Estimates, from a fitted model

Columns: ML-estimated Young's modulus E [GPa]; ML-estimated enthalpy of formation from the elements [eV atom⁻¹]; ML-estimated Debye temperature [K]
Sr<sub>0.92</sub>Ni<sub>4</sub>Sb<sub>9.67</sub>Sn<sub>2.33</sub> | 100 -0.29 253
C<sub>3</sub>Lu<sub>2</sub>Dy<sub>2</sub> | 120 -0.59 292
NbCr2Ga | 230 -0.18 453
GdNi<sub>1.95</sub>Fe<sub>1.05</sub> | 100 -0.27 268
HfSb<sub>2</sub>S<sub>7</sub> | 43 -0.68 217
La<sub>0.59</sub>Ho<sub>2.41</sub>NbO<sub>7</sub> | 190 -3.65 435
ErSn0.98Ge1.02 | 110 -0.65 260
LiSbCd | 59 -0.44 241
V<sub>2</sub>Zr<sub>2</sub>AsC<sub>3</sub> | 310 -0.83 596
MnHfB<sub>2</sub>O<sub>6</sub> | 190 -2.93 538
CdLa<sub>2</sub>Ge<sub>2</sub> | 100 -0.78 272
Tb<sub>2</sub>Sb<sub>17</sub> | 57 -0.30 190
Hf<sub>4</sub>ZrCN<sub>4</sub> | 420 -1.82 473
Ta<sub>2</sub>Nd<sub>3</sub>Si<sub>4</sub> | 160 -0.76 332
Er10V15Si17 | 190 -0.70 405
CuKSe<sub>2</sub> (P4<sub>2</sub>/mmc) | 30 -0.66 187
Zr<sub>3</sub>Hf<sub>2</sub>C<sub>2</sub>N<sub>3</sub> | 420 -1.65 554
Cu<sub>2</sub>AlMg | 130 -0.17 382
KN<sub>8</sub> | 25 0.31 277
Ti<sub>0.6</sub>V<sub>0.4</sub>C | 480 -0.81 883
PtMnAs | 75 -0.46 195
Mn<sub>2</sub>GeSi | 210 -0.26 518
NbTi<sub>4</sub>NO<sub>4</sub> | 300 -2.52 613
V0.93Cr0.07 | 110 -0.02 403
Fe2MoGe4 (Immm) | 220 -0.14 428
Mn<sub>2</sub>Fe<sub>10</sub>Ho | 190 -0.03 398
VCu<sub>5</sub> | 160 0.07 349
Ca<sub>0.92</sub>Au<sub>4</sub>Sb<sub>3.26</sub>Si<sub>8.74</sub> | 90 -0.12 272
Ti<sub>3</sub>Si<sub>0.64</sub>Ge<sub>0.36</sub>C<sub>2</sub> | 320 -0.90 745
Ag<sub>4</sub>ZnRb<sub>2</sub>S<sub>4</sub> | 41 -0.65 194
SrY2Te4 | 53 -1.73 196
OPt<sub>3</sub> | 160 -0.11 220